Estimates, from a fitted model

# ML-estimated energy of formation [eV/atom]; ML-estimated atomic volume Ω [Å³ per atom]
Er1 Po1 -1.3 30.0